Estimates, from a fitted model

Does anyone have the ML-estimated hardness of C5 Nb1 Ta1 Ti1 V1 Y1 handy?
It's 36.0 GPa. The ML-estimated hardness of C1 Pd3 is usually quoted as 5.4 gigapascals.